# Properties predicted by machine learning for materials that may not exist (not calculations)

1. Ca2O5PtRu [#36]: ML-r2SCAN+U ΔEf -2.0 eV atom⁻¹
2. Fm-3m Rh(110) on Fm-3m NaCl(100): ML-r2SCAN+rVV10 with HSE06 band edges (remark: this method failed a lab check) ΦBn 2.3 eV
3. (10-10)-oriented C4Ti3Zr2 surface [#164]: ML-r²SCAN vacuum work function 3.3 eV
4. amorphous W52Al34Si14 oxide: ML-r2SCAN+rVV10 (remark: a learned potential made the glass) tensile modulus 48 GPa
5. CO4Ti [#74], Ti antisite on the C site (Ti_C), in the growth that favours it most: ML-r2SCAN with HSE06 band edges (remark: further charges may be stable) defect formation enthalpy with the Fermi energy at midgap 1.2 eV
6. (100)-oriented ordered Mg0.4Hg0.6Te0.2S0.8 surface [#119], from the bulk band edges: ML-HSE ionisation energy 5.5 eV
7. F7HITl [#2]: ML-r²SCAN effective hole mass 5 m₀
8. (211)-oriented GdSi3 surface [#221]: ML-r²SCAN surface energy per unit area 0.7 J m-2